Surrogate-model predictions

Calculations on cubic Bi₂Ir₂O₇(110) on top of orthorhombic Ni₂Si(001) with ML-r²SCAN+rVV10 yield a work of separation of 3.27 J/m². With ML-r²SCAN+rVV10, we obtain for hexagonal Re(0001) on top of rhombohedral Ni₃S₂(011̄2) a work of separation of 3.24 J/m². Calculations on cubic Mo₃Si(111) on top of hexagonal InN(0001)A with ML-r²SCAN+rVV10 (remark: this method failed a lab check: work of separation) yield a work of separation of 4.05 J/m². With ML-r²SCAN+rVV10, we obtain for cubic Mo(100) on top of cubic Au(110) a work of separation of 3.62 J/m². With ML-r²SCAN+rVV10, we obtain for W-terminated W₂B(001) with a Ta(110) overlayer (remark: this method has passed no lab check, and failed one on pairs that react) a work of separation of 6.11 J/m². Calculations on tetragonal NbRu(111) on top of rhombohedral KDyS₂(101̄4) with ML-r²SCAN+rVV10 (remark: this method failed a lab check: work of separation) yield a work of separation of 1.83 J/m². Calculations on R-3m SmSI(0001) on Fm-3m K2PdCl6(111) with ML-r²SCAN+rVV10 yield a work of separation of 0.18 J/m². Calculations on tetragonal SnO₂(100) on top of orthorhombic PtO₂(110) with ML-r²SCAN+rVV10 yield a work of separation of 0.96 J/m².